Machine-learning estimates, not calculations

- tetragonal YB4(100) grown on hexagonal Ti2InN(0001): estimated r²SCAN+rVV10 work of separation 3.05 J/m²
- Pm-3m TiIr3(111) on Fm-3m Na2Se(111): estimated r²SCAN+rVV10 (remark: this method failed a lab check: work of separation) work of separation 0.8 J/m²
- tetragonal Rb2HgO2(001) grown on rhombohedral Ca2AsI(10-14): estimated r²SCAN+rVV10 work of separation 0.21 J/m²
- Fm-3m Pb(111) on Pm-3m MgAu(110): estimated r²SCAN+rVV10 work of separation 1.32 J/m²
- orthorhombic SrSn(001) grown on tetragonal TiGa3(001): estimated r²SCAN+rVV10 work of separation 1.52 J/m²
- cubic TiIr3(100) grown on cubic BaTe(100): estimated r²SCAN+rVV10 (remark: this method failed a lab check: work of separation) work of separation 1.74 J/m²
- hexagonal YCu5(10-10) grown on 2H-AgAlO2(11-20): estimated r²SCAN+rVV10 (remark: this method failed a lab check: work of separation) work of separation 2.7 J/m²
- bcc Ta(110) grown on hexagonal K3P(0001): estimated r²SCAN+rVV10 (remark: this method failed a lab check: work of separation) work of separation 0.55 J/m²
- cubic SrTl(110) grown on Td-TaIrTe4(001): estimated r²SCAN+rVV10 work of separation 0.86 J/m²
- trigonal Sb2Te(0001) grown on tetragonal Nb5Te4(110): estimated r²SCAN+rVV10 work of separation 0.33 J/m²
- trigonal Sc2C(0001) grown on rhombohedral RbErO2(0001): estimated r²SCAN+rVV10 (remark: this method failed a lab check: work of separation) work of separation 0.38 J/m²
- body-centered tetragonal In(001) grown on hexagonal WN(10-12): estimated r²SCAN+rVV10 work of separation 2.66 J/m²
- tetragonal Pt3Ge(101) grown on hexagonal Pm(0001): estimated r²SCAN+rVV10 work of separation 3.93 J/m²
- TaN(10-10) (P-6m2) grown on cubic NaBr(110): estimated r²SCAN+rVV10 (remark: this method failed a lab check: work of separation) work of separation 0.28 J/m²
- Pnma TlF3(101) on R-3m NaYS2(0001): estimated r²SCAN+rVV10 work of separation 1.31 J/m²
- L12 NbIr3(100) grown on MAX-phase V2GaC(0001): estimated r²SCAN+rVV10 work of separation 6.22 J/m²
- I4/mcm W2B(001) on I-42d CaGeN2(001): estimated r²SCAN+rVV10 (remark: this method failed a lab check: work of separation) work of separation 3.95 J/m²
- tetragonal TaP(001) grown on hexagonal CuS(0001): estimated r²SCAN+rVV10 work of separation 3.68 J/m²
- orthorhombic Hf3AlN(010) grown on orthorhombic Y3Ge5(010): estimated r²SCAN+rVV10 work of separation 2.92 J/m²
- tetragonal HfH2(112) grown on tetragonal Ba2OTe(001): estimated r²SCAN+rVV10 (remark: this method failed a lab check: work of separation) work of separation 0.89 J/m²
- bcc Nb(110) grown on pyrite-type RuSe2(100): estimated r²SCAN+rVV10 (remark: this method failed a lab check: work of separation) work of separation 3.15 J/m²
- L21 Co2FeAl(110) grown on tetragonal CuAu(001): estimated r²SCAN+rVV10 work of separation 3.66 J/m²
- Ru(0001) on Al-ended Ti2AlN(0001) (211 MAX structure): estimated r²SCAN+rVV10 (remark: this method has passed no lab check, and failed one on pairs that react) work of separation 4.41 J/m²
- rhombohedral PtTe(0001) grown on tetragonal YSi2(001): estimated r²SCAN+rVV10 work of separation 0.68 J/m²
- hexagonal Hf(10-10) grown on monoclinic TaSb2(001): estimated r²SCAN+rVV10 work of separation 3.39 J/m²
- I4/mmm TiGa3(001) on P21212 Pd7Se4(100): estimated r²SCAN+rVV10 work of separation 2.67 J/m²
- tetragonal TaAs(103) grown on antifluorite Ir2P(111): estimated r²SCAN+rVV10 work of separation 2.7 J/m²
- chalcopyrite MgGeAs2(001) grown on cubic SrF2(110): estimated r²SCAN+rVV10 work of separation 0.48 J/m²
- Pm-3n V3Sb(100) on Fm-3m Rb2PbCl6(110): estimated r²SCAN+rVV10 (remark: this method failed a lab check: work of separation) work of separation 1.84 J/m²
- cubic YPd3(110) grown on orthorhombic Ag2SO4(011): estimated r²SCAN+rVV10 (remark: this method failed a lab check: work of separation) work of separation 2.63 J/m²
- oP10-CrB4(001) grown on CsCl-type ThTe(110): estimated r²SCAN+rVV10 work of separation 2.69 J/m²
- hexagonal YCu5(0001) grown on antifluorite Mg2Si(111): estimated r²SCAN+rVV10 (remark: this method failed a lab check: work of separation) work of separation 1.84 J/m²